A fitted model's guesses for possibly hypothetical materials (not first-principles results)

At the ML-r2SCAN meta-GGA level, a dilute Rh solute in La (space group P63/mmc) shows a ΔH_sol (elemental solute reference) of -0.70 eV.